interface of Si₀.₁₂₅Ge₀.₈₁₂₅Sn₀.₀₆₂₅ with Al₀.₅₆₂₅Ga₀.₄₃₇₅As₀.₆₂₅P₀.₃₇₅ grown on GaAs(110) / ML-HSE06+SOC (remark: this method failed a lab check) / electron barrier from the first layer into the second 0.22 eV
interface of AlGaAs (Al content 62.5%) with ZnMgSe (Zn content 68.75%) grown on AlAs₀.₈₁₂₅P₀.₁₈₇₅(001) / ML-HSE06+SOC (remark: this method failed a lab check) / hole barrier from the first layer into the second 0.89 eV